Estimates from a network trained on simulations (not simulated directly):

ML-r²SCAN run on (01-12) rhombohedral AcH6La surface (R-3m) finished: ionization energy = 4.54 eV
ML-r²SCAN run on Ga5Sb4P (I-4), (112) surface finished: ionization energy = 4.87 eV
ML-r²SCAN run on GdP3N6 (Pa-3), (100) surface finished: ionization energy = 5.73 eV
ML-r²SCAN run on orthorhombic Mn2Sb2O7 (manganese pyroantimonate) (Cmc21), (010) facet finished: ionization energy = 5.47 eV
ML-r²SCAN run on (021) orthorhombic Mg2S4Sn surface (Cmmm) finished: ionization energy = 6.32 eV
ML-r²SCAN run on In31AlN32 (Pm-3m), (111) surface finished: ionization energy = 5.06 eV
ML-r2SCAN+rVV10 run on (100) monoclinic AsRb surface (P21/c) finished: ionization energy = 1.97 eV
ML-r2SCAN+rVV10 run on (010) monoclinic Ag3BaGaSe4 surface (C2/m) finished: ionization energy = 5.27 eV
ML-r²SCAN run on (111) cubic Ba21Bi8Br18 surface (Fm-3m) finished: ionization energy = 3.44 eV
ML-r2SCAN+rVV10 run on (210) orthorhombic CdCsNaSnTe4 surface (I222) finished: ionization energy = 4.95 eV
ML-r²SCAN run on tetragonal FeGa2S4 (iron thiogallate) (I-4), (210) facet finished: ionization energy = 5.39 eV
ML-r²SCAN run on orthorhombic MgNb2O6 (magnesium metaniobate) (Pnma), (101) facet finished: ionization energy = 7.04 eV
ML-r2SCAN+rVV10 run on (12-38) rhombohedral Dy9H11Se8 surface (R-3m) (remark: 4f levels left out) finished: ionization energy = 5.13 eV
ML-r2SCAN+rVV10 run on (0001) hexagonal Cl2GdH surface (P63/mmc) finished: ionization energy = 7.66 eV
ML-r²SCAN run on Zn2HfTiN4 (Cc), (010) surface finished: ionization energy = 4.42 eV
ML-r2SCAN+rVV10 run on (10-10) hexagonal CuGeS7Sm3 surface (P63) (remark: 4f levels left out) finished: ionization energy = 5.70 eV
ML-r²SCAN run on (0001) trigonal B2PS surface (P-3m1) finished: ionization energy = 5.33 eV
ML-r2SCAN+U+rVV10 run on (10-1) monoclinic Br5MnNaPb surface (C2/c) finished: ionization energy = 6.81 eV
ML-r2SCAN+rVV10 run on (010) monoclinic AuF6Ru surface (C2/m) finished: ionization energy = 7.75 eV
ML-r2SCAN+rVV10 run on (0001) rhombohedral Er2I2Sn surface (R-3m) (remark: 4f levels left out) finished: ionization energy = 4.17 eV
ML-r²SCAN run on SiO2 (P43212), (101) surface finished: ionization energy = 7.09 eV
ML-r2SCAN+U run on (011) orthorhombic InO16V4Y3 surface (C222) finished: ionization energy = 7.55 eV
ML-r2SCAN+rVV10 run on (101) orthorhombic HgS2Zn surface (Pnma) finished: ionization energy = 5.91 eV
ML-r2SCAN+U run on (100) orthorhombic GeHg2O4 surface (Pnma) finished: ionization energy = 6.69 eV